Calculated results with some random noise added

4H-SiC, As on Si's site next to interstitial O by approximate HSE06 => binding energy (positive if they attract) (between neutral defects) 0.45 eV
α-Ge, In_Ge-F_i complex by approximate HSE06 => binding energy evaluated at mid-gap 0.25 eV
baddeleyite (ZrO2), La on Zr's site next to interstitial H by approximate HSE06 (remark: the host may rearrange around La_Zr–H_i(+2); the host may rearrange around La_Zr(+1)) => defect-pair binding energy for La_Zr(+1) + H_i(+1) → La_Zr–H_i(+2) 0.22 eV
polar orthorhombic HfO2, nearest-neighbor pair of Sc on the Hf site and Mg at a Hf site by approximate HSE06 (remark: the host may rearrange around Mg_Hf(0)) => binding energy in the neutral charge state 0.9 eV
zinc-blende GaAs, O on As's site next to a vacancy of Ga by approximate HSE06 (remark: v_Ga can rearrange into a lower defect) => fixed-charge binding energy for O_As(+1) + v_Ga(-1) → O_As–v_Ga(0) 1.72 eV
θ-Al2O3 (space group C2/m), 1NN complex of a vacancy left by a missing Al atom with one Si atom in place of a host Al atom by approximate HSE06 (remark: the host may rearrange around Si_Al–v_Al(0)) => binding energy (positive if they attract) (between neutral defects) 5.49 eV
diamond cubic Si (space group Fd-3m), one N atom in an interstitial position with one S atom in place of a host Si atom as its nearest neighbour by approximate HSE06 => complex binding energy with E_F at the valence band's top 0.56 eV
α-quartz SiO2 (space group P3221), Ge_Si-O_i complex by approximate HSE06 => binding energy (positive if they attract) (Ge_Si(0) + O_i(+1) + h⁺ → Ge_Si–O_i(+2)) 0.56 eV
wurtzite GaN, fluorine interstitial beside aluminum in place of one gallium atom by approximate HSE06 (remark: Al_Ga–F_i can rearrange into a lower defect; F_i can rearrange into a lower defect) => Fermi-level-dependent binding energy at mid-gap 0.44 eV